Machine-learning estimates, not calculations

{"compound": "monoclinic hafnium oxide", "space_group": "#14", "system": "As_{O}-Sr_{Hf} associate", "method": "ML-HSE06", "E_bind ((As_{O}–Sr_{Hf})^{-2} formed from As_{O}^{0} + Sr_{Hf}^{-2}, energy released on pairing) [eV]": 0.47}